Estimates, from a fitted model

For each compound: ML-estimated band gap [eV]; ML-estimated volume modulus [GPa]
BaYSi$_{3.88}$Ge$_{0.12}$N$_{7}$, 4.84, 180
MgAl$_{2}$Se$_{4}$, 3.46, 44
CsZr$_{0.44}$W$_{1.56}$O$_{6}$ (Fd$\bar{3}$m), 3.54, 74
Ce$_{0.7}$Y$_{0.3}$O$_{1.85}$, 3.18, 180
Zn$_{0.12}$Ca$_{0.88}$WO$_{4}$, 4.46, 90
Al$_{0.9}$Y$_{0.1}$N, 5.06, 180
K$_{2}$PtI$_{1.14}$Cl$_{4.86}$, 1.89, 16
Zn0.01In0.99P0.99S0.01, 1.39, 68
Zn$_{3}$As$_{1.62}$P$_{0.38}$, 0.94, 67
Ba$_{2}$As$_{0.6}$Sb$_{1.4}$S$_{5}$, 1.80, 32
PbMo$_{0.41}$W$_{0.59}$O$_{4}$, 3.63, 65
AlBPbO$_{3}$F$_{2}$, 4.97, 79
KScSe$_{2}$, 2.43, 44
In$_{2}$Fe$_{0.84}$Ni$_{0.16}$S$_{4}$, 1.26, 56
NaTbTiO4, 3.85, 120
Eu$_{5}$Mo$_{3}$As$_{3}$O$_{24}$, 3.09, 100
RhAsS4, 1.45, 37
Cd3AsSe4Br (P63mc), 2.19, 31
CuSb0.55Bi0.45S2 (Pnma), 1.16, 51
BiTe$_{0.94}$Se$_{0.06}$I (P3m1), 0.44, 21
EuMnCu2O4, 1.29, 130
La$_{3}$In$_{0.95}$Ga$_{0.05}$FeS$_{7}$, 1.56, 59
NaSrPS$_{4}$, 3.81, 29
TbSr2InSe5, 2.30, 46